# Properties predicted by machine learning for known or invented materials (not simulated directly)

We ran ML-r2SCAN on ScAu4Al3 [R-3m] and found that its average sound speed v_avg is 1.59 km/s.
We ran ML-r2SCAN on Ba3RhGa2 [Pnma, no. 62] and found that its resistivity × MFP along the best axis is 25.4 ×10⁻¹⁶ Ω m².
When Mg35Al8Zn5Bi24 [P63mc, no. 186] is calculated with ML-r2SCAN, the cohesive energy is 2.32 eV per atom.
We ran ML-r2SCAN+rVV10 and r2SCAN on RbGeBr3 [R3m, no. 160] and found that its magnitude of the hydrostatic piezoelectric strain constant is 24.20 pC/N.